Estimates for ideal, clean interfaces

- MoSi$_{2}$(101) [I4/mmm] on a Li(111) [Im$\bar{3}$m] substrate: ML-predicted r2SCAN+rVV10 work of interfacial separation 2.51 J/m^2
- Cmcm DyCl3(001) on Pm-3m BaZrO3(100): ML-predicted r2SCAN+rVV10 work of interfacial separation 0.35 J/m^2